Estimates, from a fitted model

# ML-estimated highest zone-center phonon frequency [cm⁻¹]; ML-estimated bulk modulus [GPa]; ML-estimated thermal conductivity κ [W/(m K)]; ML-estimated mean atomic volume [Å³]; ML-estimated enthalpy of formation ΔH_f [eV/atom]
cesium silver iodide Cs₃AgI₅, 120 10.8 0.355 47 -1.37
silver bismuth iron bromide AgBiFeBr₇, 240 17.5 0.51 31 -0.64
Na₄GaSbO₆, 660 88 2.86 11.5 -2.00
gadolinium iron sulfide Gd₂FeS₄, 370 76 1.49 22 -1.80
O₂₀Pb₃Tb₃V₅, 900 94 2.40 14.4 -2.61
sodium bismuth telluride Na₃BiTe₃, 170 18.7 0.52 32 -0.73
KCuN2, 1600 26.6 3.20 18.2 0.08
nickel cobalt gallium sulfide NiCoGa₄S₈, 430 50 3.12 19.3 -0.83
Rb₂CuC₆Cl₁₁, 1200 10.8 1.07 23 -0.65
AgTe₂Br, 170 25.0 0.55 30 -0.24
yttrium lanthanum copper oxide Y₀.₁La₀.₉CuO₂, 670 105 3.64 17.5 -2.56
cesium rubidium platinum boride Cs₁.₆Rb₀.₄PtB₂, 1100 28.1 3.41 28 -0.18
cubic NBiPt (No. 216), 560 172 5.8 16.9 0.05
Lu₀.₉₅H₀.₀₅SBr, 480 27.6 2.33 27 -2.17
BeSi0.25Sn0.75P2, 620 85 17.0 18.9 -0.31
Gd-Pt-Pd-Bi compound GdPt₀.₃₆Pd₀.₃₆Bi₁.₉₁, 160 78 8.1 26 -0.77
DyHfNTe₂, 470 54 2.16 24 -1.52
La4O4Se2S0.25N0.75, 690 86 1.84 19.9 -3.01
Cu₁.₉₂O₀.₉P₀.₁₀₈N₀.₀₇₂, 750 102 1.87 12.9 -0.58
Sr3GaP2.91As0.09, 330 48.7 1.56 27 -1.13
trirutile-type Al₂TeO₆, 860 235 30.1 9.5 -2.49
Sr5Al4Bi5, 320 37.8 1.50 32 -0.61
LuSbO4, 780 171 5.2 12.2 -2.67
vanadium platinum sulfide V₂Pt₃S₈, 460 26.5 4.92 20 -0.64
Ba₂CaSO₆, 950 109 2.66 14.0 -2.81
Mg₄CN₄, 2100 92 5.8 12.6 -0.81
BaCr2Se4, 280 55 1.47 24 -1.17
Fe-Pd compound FePd₂, 230 180 70 14.1 -0.15
Eu₈P₂O₁₃, 740 100 2.33 14.9 -3.27
Rb2TeOF4 (Cmcm), 670 20.1 0.71 19.5 -2.40
Hf₆TiBrN₉, 770 185 4.25 13.1 -1.82
Rb2LiAlH6, 1400 24.5 2.39 13.8 -0.34